Machine-learning estimates, not calculations

O2 Zr1 (space group P4_2/nmc, tetragonal), As_i diffusion, tetragonal, q=+3 by ML-DFT (r2SCAN) -> migration barrier 1.97 eV
3C-SiC (space group F-43m, cubic), nearest-neighbor Al_C–H_i pair by estimated hybrid DFT (HSE06) -> pair binding energy for (Al_C–H_i)^+1 from Al_C^0 + H_i^+1 (positive if bound) 1.06 eV
InGaZnO4 (space group P2/m), interstitial Cr next to interstitial N, an ordered alloy by ML-predicted hybrid DFT (HSE06) (remark: shallow levels aren't counted) -> (+3/+2) defect level above the top of the valence band 0.8 eV
β-Ga2O3 (space group C2/m), Fe on Ga's site next to Mn on Ga's site by ML-hybrid DFT (HSE06) (remark: shallow levels aren't counted) -> (0/-1) defect level below the bottom of the conduction band 1.46 eV
diamond (C), nearest-neighbor Mg_C–Te_C pair by estimated hybrid DFT (HSE06) -> pair binding energy for (Mg_C–Te_C)^-2 from Mg_C^-2 + Te_C^0 (positive if bound) 2.16 eV
ceria (CeO2) (space group Fm-3m, cubic), nearest-neighbor C_Ce–Sc_Ce pair by ML-predicted hybrid DFT (HSE06) -> pair binding energy for E_F = E_v + E_g/2 (positive if bound) 0.6 eV
polar orthorhombic HfO2 (space group Pca2_1, orthorhombic), nearest-neighbor S_O–Na_i pair by estimated hybrid DFT (HSE06) (remark: shallow levels aren't counted) -> (+3/+1) defect level above the top of the valence band 1.86 eV
S1 Zn1 (space group F-43m, cubic), Pd_i diffusion, zinc-blende, q=+1 by ML-hybrid DFT (HSE06) -> migration barrier 0.38 eV